Estimates, from a fitted model

For each compound: ML-estimated static dielectric constant; ML-estimated ΔH_f [eV/atom]; ML-estimated coefficient of thermal conductivity [W/(m K)]; ML-estimated Debye temperature θ_D [kelvins]
triclinic CuFeGe3O8 (P-1) 10.5, -1.7, 4.07, 451
Ag3Bi2NO6 19.8, -0.61, 0.77, 185
trigonal Ni3O9Ta2Zn (P-3m1) 15.3, -2.2, 3.11, 459
CeIr2O9Sr3 19.5, -2.4, 2.39, 343
Al6Cd4Ni3Se15Te 10.5, -0.77, 1.28, 223
O12Sr3Ta3Y 28.5, -3.4, 1.29, 414
ClCrGdO4 9.3, -2.5, 3.05, 297
Ba2TbNb0.9Ta0.1Y0.018O6.04 40.4, -3.4, 2.39, 420
AsOSbSr4 23.5, -1.8, 1.11, 257
BeNiO2 10.0, -2.1, 20.6, 757
EuZrNbO6 27.7, -3.4, 3.26, 455
TlBr3O9 10.1, -0.12, 1.33, 197
GdLaO3 28.3, -3.8, 2.12, 384
Gd2CrO6 14.8, -3.0, 2.84, 361
trigonal O15P4Sr5 (P-3c1) 10.9, -3.2, 1.78, 449
H2I4Sr 7.5, -1.0, 0.74, 128
ErS6TaZn2 17.0, -1.4, 1.10, 270
PtY2S4 15.2, -1.8, 2.24, 280
GeH6S6Sr 7.8, -0.61, 0.95, 260
AgTa0.59Nb0.41O3 410, -2.2, 1.99, 362
AlTe 10.0, -0.52, 7.9, 199
In0.5695Ga0.1005Se2 13.8, -0.41, 0.82, 169
tetragonal MnO7Sr2Ti2 (P-421m) 25.7, -3.2, 1.87, 441
I4122 Cd0.7Mg0.3H2 14.7, 0.06, 2.22, 286